ML-r2SCAN with HSE06 band edges gives Cr_Te in Hf(TeO3)2 (space group No. 14) (remark: further charges may be stable) a transition level above valence band (+1/0) of 2.1 eV.

ML-HSE06 gives H_i in Ti2Ni2GaSb (space group No. 122) (remark: further charges may be stable) a transition level above valence band (+1/0) of 0.7 eV.